compound  functional  remark  estimated Tauc gap [eV]
amorphous Nb43Ti27Al25Hf5 oxide  ML-r2SCAN with HSE06's shift  a learned potential made the glass; this method failed a lab check  4.19
amorphous Sb9Te61Se30  ML-r2SCAN with HSE06's shift  a learned potential made the glass; this method failed a lab check  0.60
non-crystalline Al2O3-ZrO2-Ta2O5 (34 mol% Al2O3 and 4.9 mol% Ta2O5, balance ZrO2)  ML-r2SCAN with HSE06's shift  a learned potential made the glass; this method failed a lab check  5.21
non-crystalline Si0.4Ba0.25Al0.25Sr0.1O0.7N0.55  ML-r2SCAN with HSE06's shift  a learned potential made the glass; this method failed a lab check  4.02
non-crystalline Se70Te15Ge9In6  ML-r2SCAN with HSE06's shift  a learned potential made the glass; this method failed a lab check  1.16
non-crystalline HfO2-SiO2-TiO2-Y2O3 (26.2 mol% SiO2, 20.8 mol% TiO2 and 9.3 mol% Y2O3, balance HfO2)  ML-r2SCAN with HSE06's shift  a learned potential made the glass; this method failed a lab check  4.46
amorphous As56In9Te35  ML-r2SCAN with HSE06's shift  a learned potential made the glass; this method failed a lab check  0.69
non-crystalline Sb34Te32As24S10  ML-r2SCAN with HSE06's shift  a learned potential made the glass; this method failed a lab check  0.61